{"compound": "LaPt2 on diamond(111)", "method": "ML-r2SCAN with HSE06 band edges", "remark": "this method failed a lab check", "n-type Schottky barrier [eV]": 4.03}
{"compound": "Sr2Si3O6(TeO3)2", "space_group": "P213", "system": "temperature: 300", "method": "ML-r²SCAN", "κL (avg., isotopically pure, 300 K, r2SCAN-BTE) [W/(m·K)]": 1.36}
{"compound": "InNbF8", "space_group": "P-1", "method": "ML-r²SCAN", "shear modulus [GPa]": 15.5}
{"compound": "ScIn5O4", "space_group": "R-3m", "method": "ML-r²SCAN", "Drude plasma energy ħΩ_p [eV]": 4.48}
{"compound": "Na2Mg2Ga2Ag2Te7", "space_group": "R3", "method": "ML-r2SCAN+rVV10", "shear modulus [GPa]": 10.6}
{"compound": "Ta2GaBS8", "space_group": "P21/m", "method": "ML-r²SCAN", "me* [m0]": 0.88}
{"compound": "La3Fe2Sn7", "space_group": "Cmmm", "method": "ML-r²SCAN", "Drude plasma energy ħΩ_p [eV]": 2.32}
{"compound": "P6H14N4S2", "space_group": "P31m", "method": "ML-r2SCAN+rVV10", "shear modulus [GPa]": 8.2}
{"compound": "(11-20) CdInSbSe surface", "space_group": "R3m", "system": "from the bulk band edges", "method": "ML-r2SCAN+rVV10", "ionization potential [eV]": 4.90}
{"compound": "(10-11) CaNi3CuB surface", "space_group": "P6/mmm", "method": "ML-r²SCAN", "WF [eV]": 3.61}
{"compound": "Pb(001) on BaO(110) (rock salt structure)", "method": "ML-r2SCAN+rVV10", "remark": "this method failed a lab check", "W_sep [J/m²]": 0.84}
{"compound": "AgCd3InS5", "space_group": "P21/m", "method": "ML-r²SCAN", "ΔEf [eV per atom]": -0.68}
{"compound": "strontium bismuth tantalum oxide (SrBi2Ta2O9)", "space_group": "Cmc21", "system": "(100) surface", "method": "an ML model of the study of adsorption in HSE06 (starting from r2SCAN's structures)", "HSE06 adsorption energy of OH [eV]": 1.60}
{"compound": "SrMgSiRh7", "space_group": "P4/mmm", "method": "ML-r²SCAN", "estimated band gap [eV]": 0.00}
{"compound": "(131) ThMg2As surface", "space_group": "Cmcm", "method": "ML-RPBE", "RPBE-calculated carbon adsorption energy ΔE_C* [eV]": 1.81}
{"compound": "(101) TlAg2AsS4 surface", "space_group": "I-42m", "method": "ML-r²SCAN", "surface energy σ [J/m²]": 0.20}